Estimated by a model fitted to DFT

At the ML-HSE06 level, a complex of P substituting for O and Se replacing an O atom in HfO2 (Pca21) (remark: shallow levels aren't counted) shows a +1/-1 level relative to the VBM of 3.03 eV.

According to ML-HSE06, the first-neighbour pair formed by an extra Cl atom between lattice sites and one Y atom in place of a host Ti atom in anatase (TiO2) has a neutral binding energy of 2.14 eV.

According to surrogate HSE06, a complex of the Ga vacancy and a Ga vacancy in wurtzite GaN (P63mc) (remark: shallow levels aren't counted) has a -2/-3 level relative to the VBM of 2.5 eV.

At the surrogate HSE06 level, Mn on W's site next to Zn on W's site in 2H-WSe2 (P63/mmc) (remark: shallow levels aren't counted) shows a ε(-2/-3) − E_V of 1.32 eV.